# Machine-learning estimates for known or invented materials (not simulated directly)

ML-r2SCAN+rVV10 run on Cu₉Ag₃H₃₆N₂₀Cl₈ (C2/m) finished: hole mass = 6 m_e
ML-DFT-r2SCAN run on RuPdAl₂ (P4/mmm) finished: plasma frequency = 5.0 eV